ML-r²SCAN+rVV10 with HSE06 band edges gives Pm-3m FeRh(110) on R-3c LaAlO3(0001) (remark: this method failed a lab check) a barrier height Φ_Bn of 1.4 eV. ML-DFT (r2SCAN) predicts that a neutral Pd vacancy defect in AuPd [Pnma, No. 62] (Pd-rich chemical potentials) has a defect formation energy of 0.8 eV. ML-DFT (r2SCAN) predicts that a (501)-oriented Mo₂IrAs₂ surface [Pnnm, No. 58] has a workfunction of 4.6 eV. ML-hybrid DFT (HSE06) predicts that CdIn₄Al₂SiP₈ [P2, No. 3] has a predicted band gap E_g of 2.2 eV. ML-DFT (r2SCAN) gives Ti₂CoN₂ [P4/mbm, No. 127] a formation enthalpy of -1.4 eV atom⁻¹. ML-r²SCAN+rVV10 gives a dilute Ga dopant in bismuth [R3̄m, No. 166] a solution energy E_sol (elemental solute reference) of 0.6 eV. ML-DFT (r2SCAN) gives a (001)-oriented RuWO₅ surface [P1̄, No. 2] a specific surface energy of 0.8 J/m2. ML-r²SCAN+rVV10 predicts that KLi2AsBr6 [R-3] has a formation enthalpy of -1.2 eV atom⁻¹. ML-r²SCAN+rVV10 gives bilayer VCrSe3 (remark: this method failed a lab check) a work of separation of 0.35 J/m2. ML-HSE06 + spin-orbit coupling predicts that In0.0625Al0.75Ga0.1875Sb/Hg0.0625Zn0.8125Cd0.125Te on AlSb(110) (remark: this method failed a lab check) has a barrier height for electrons going from In₀.₀₆₂₅Al₀.₇₅Ga₀.₁₈₇₅Sb to Hg₀.₀₆₂₅Zn₀.₈₁₂₅Cd₀.₁₂₅Te of -0.2 eV. ML-r²SCAN+rVV10 predicts that BiOI monolayer contacted by RuO₂(110) has an unrelaxed work of separation W_sep of 0.4 J/m2. ML-r²SCAN+rVV10 gives CaCd2Sb2 [P-3m1] a bulk modulus K of 46 GPa. ML-r²SCAN+rVV10 gives a-B₀.₅₆Ge₀.₃₁Al₀.₁₃O₁.₆₅₅ (remark: a learned potential made the glass) a Young modulus of 38 GPa. ML-r²SCAN+rVV10 predicts that a (012)-oriented Na₅Al₂Ga₃S₁₀ surface [P2₁, No. 4] has an E_vac − E_VBM of 5.4 eV. ML-DFT (r2SCAN) gives amorphous SiO₂/HfO₂ with a mixed-oxide dipole layer (50% Ca, 50% Li, 3.6×10¹⁴ cations/cm²) (remark: a learned potential made the glass; this method failed a lab check; the HfO2 is largely crystalline) a V_th shift of -0.87 V. ML-hybrid DFT (HSE06) gives Sc2MnTaTe5 [Cmc21] a predicted band gap E_g of 0.0 eV. ML-r²SCAN on a learned potential's paths predicts that Ga migration by the interstitial mechanism in NbGa3 [Pm-3m] (path: the easiest) has an activation barrier for hopping of 0.4 eV. ML-r²SCAN with HSE06's shift predicts that a-SiAlOxNy (Si:Al = 63:37, O:N = 53:47) (remark: a learned potential made the glass; this method failed a lab check) has a predicted optical gap E_opt from Tauc extrapolation of 5.2 eV. ML-DFT (r2SCAN) predicts that a neutral O vacancy defect in Ga₂Al₄O₇ [P3̄, No. 147] (O-rich chemical potentials) has a defect formation energy of 6.2 eV. ML-PBEsol + spin-orbit coupling gives Li13Mg5Ni2Sn2 [P1] a room-temperature resistivity of 27 micro-ohm cm. ML-r²SCAN+U gives NaZnSc2(AsO4)3 [P212121] an effective hole mass of 12 m_0. ML-DFT (r2SCAN) gives Nb₄Zn₂CuPd₂ [P1, No. 1] a formation enthalpy of -0.2 eV atom⁻¹. ML-DFT (r2SCAN) gives Y₂Zn₃Sn [Pmm2, No. 25] a shear modulus of 51 GPa. ML-DFT (r2SCAN) predicts that Ba₈CaMg₂ [Immm, No. 71] has a plasma frequency ω_p of 1.4 eV. ML-r²SCAN+rVV10 predicts that Ag4TiSe4 [I-42m] (at 300 K) has an isotope-pure lattice thermal conductivity (LTC) of 0.4 W/(m K). ML-hybrid DFT (HSE06) predicts that the (114) surface of Li3Al2AgSnS6 [I-4] (from the bulk band edges) has an E_vac − E_VBM of 5.9 eV. ML-r²SCAN+rVV10 gives CsInCl4 [C2/m] an effective hole mass of 5 m_0. ML-DFT (r2SCAN) gives the (110) surface of MnCuGe [F-43m] a workfunction of 4.5 eV. ML-DFT (r2SCAN) gives SrPd₄ZnSb₂ [R3̄m, No. 166] a predicted band gap E_g of 0.0 eV. ML-HSE06 + spin-orbit coupling gives the junction between In₀.₆₈₇₅Al₀.₃₁₂₅As₀.₈₁₂₅P₀.₁₈₇₅ and Mg₀.₅Zn₀.₅Se, pseudomorphic on InP(110) (remark: this method failed a lab check) a barrier height for electrons going from In₀.₆₈₇₅Al₀.₃₁₂₅As₀.₈₁₂₅P₀.₁₈₇₅ to Zn₀.₅Mg₀.₅Se of 0.3 eV. ML-r²SCAN+rVV10 with HSE06 band edges predicts that P3̄m1 Ho₂O₂Se(011̄1) on top of Pm3̄m KHgF₃(100), fit 2 (remark: 4f levels left out) has a barrier height for holes going from Ho₂O₂Se to KHgF₃ of 2.0 eV. ML-DFT (r2SCAN) predicts that Sr₉La₃Mg₁₆Al₁₂Zn₄ [R3m, No. 160] has a formation enthalpy of -0.2 eV atom⁻¹.